# A fitted model's guesses for materials that may not exist

## NaTaO3/BiScO3 on YAl0.25Lu0.75O3(001)
an ML model of a dielectric-dependent hybrid with spin–orbit coupling results
remark: this method failed a lab check
valence-band edge of the first layer above that of the second layer: -0.90 eV

## Sr2GaVO6 in Fm-3m
ML-HSE06 results
estimated band gap: 2.88 eV

## Tl2SnClF5 in I-42d
ML-r²SCAN+rVV10 and HSE06 results
high-frequency dielectric constant: 2.98

## amorphous boron silicon aluminum oxynitride (B0.54Si0.32Al0.14O0.369N0.861)
ML-r2SCAN results
remark: a learned potential made the glass
static dielectric constant ε_0: 6.49

## Y4C2Bi in I4/mcm
ML-PBEsol results
resistivity ρ at 300 K: 92 micro-ohm cm

## amorphous As32Sb19Ga9Te40
ML-HSE06 results
remark: a learned potential made the glass
estimated band gap E_g excluding band-tail states: 1.35 eV

## In4V2O11 in Cm
ML-HSE06 results
high-frequency dielectric constant: 3.97

## amorphous Zr64La24Bi12 oxide
ML-r²SCAN with HSE06's shift results
remark: a learned potential made the glass; this method failed a lab check
estimated Tauc band gap: 4.34 eV

## In0.375Ga0.625As/In0.5Al0.5P on GaAs(001)
ML-HSE06 with spin–orbit coupling results
remark: this method failed a lab check
conduction-band edge of the second layer above that of the first layer: 0.47 eV

## BaZnF4 in I4/mcm, (001) surface
ML-r²SCAN+rVV10 results
surface formation energy: 0.54 J m⁻²

## MnCoPdGa in F-43m
ML-r2SCAN results
resistivity ρ at 300 K: 7.7 micro-ohm cm

## Li3Al3Cd2Hg4S12 in C2
ML-r²SCAN+rVV10 results
estimated band gap: 1.95 eV

## Mg(OH)Br in P3m1, neutral H vacancy, H-rich growth conditions
ML-r²SCAN+U results
formation energy: 2.69 eV

## CaSe (100)/ScPdSb (100) heterointerface
ML-r²SCAN+rVV10 with HSE06 band edges results
valence-band edge of the film above that of the substrate: -2.41 eV

## Ra2Ca2Sb2O in I4/mmm
ML-r²SCAN and r²SCAN+rVV10 results
low-frequency dielectric constant: 18.7

## NaPr3Ge4O13 in P-1
ML-r2SCAN results
r2SCAN-BTE orientationally averaged lattice thermal conductivity at 300 K in the isotopically pure limit: 1.54 W/m-K

## FrVMo2O8 in P-3m1
ML-HSE06, on the structure from r²SCAN+U results
high-frequency dielectric constant (HSE06): 3.17

## ScWN3 in R3c, Li interstitial, defect formation energy minimized over growth conditions
ML-r²SCAN with HSE06 band edges results
remark: further charges may be stable
defect formation energy at mid-gap: 0.21 eV

## GdAg7V8F48 in C2/m
ML-HSE06 results
estimated band gap: 0.80 eV

## bcc Nb, isolated Mo solute atom
ML-r2SCAN results
solution energy E_sol (elemental solute reference): -0.27 eV

## SiSe2 in P21/c, Se-on-Si antisite
ML-HSE06 results
remark: further charges may be stable
acceptor ionization energy (-1/0): 2.05 eV

## PbTiO3 in P4mm, In substituting for Pb, defect formation energy minimized over growth conditions
ML-r²SCAN with HSE06 band edges results
remark: further charges may be stable
defect formation energy at mid-gap: 0.96 eV

## HfN (100)/ML ZrSe3 junction
ML-r²SCAN+rVV10 with HSE06 band edges results
remark: this method failed a lab check
φ_Bn: 0.27 eV

## Ag2MgSiSe3S in P21/m
ML-r2SCAN results
m_h*: 1.01 m0

## Ag3Cr deposited on a-HfO2, with 4.5 O/nm² at the interface
ML-r2SCAN results
remark: a learned potential made the glass; this method failed a lab check
effective work function (EWF): 4.97 eV

## LaGa6Co3B3 in P6/mmm
ML-r2SCAN results
shear modulus of elasticity: 89 GPa

## Li2Cu3PaO6 in C2/m
ML-r2SCAN results
E_f: -1.93 eV/atom

## CoSi2 (111) on top of rhombohedral Ga2O3 (0001)
ML-r²SCAN+rVV10 with HSE06 band edges results
remark: this method failed a lab check
φ_Bn: 0.76 eV

## Zr in P6/mmm, isolated Mg solute atom
ML-r2SCAN results
solution energy E_sol (elemental solute reference): 0.26 eV

## Ti14Be5Si7Ge7Pt15 in Cmc21, Al substituting for Si
ML-r²SCAN with HSE06 band edges results
remark: further charges may be stable
acceptor ionization energy (-1/0): 0.05 eV

## NbCrN/c-BN (001)
ML-r2SCAN results
interface energy: 1.89 J m⁻²

## amorphous SiO2–HfO2 dielectric stack whose strontium oxide interlayer contains 10.9×10¹⁴ cations per square centimetre
ML-r2SCAN results
remark: a learned potential made the glass; this method failed a lab check; the HfO2 is largely crystalline
Vth change: -1.148 V